Estimates for ideal, clean interfaces

We ran estimated r2SCAN+rVV10 on Xe(111) on top of SiGe(110) and found that its work of separation is 0.16 J m-2.

We ran estimated r2SCAN+rVV10 on Pm-3m ScPd3(100) on I-4 Cu2ZnSnS4(100) (remark: this method failed a lab check: work of separation) and found that its work of separation is 2.31 J m-2.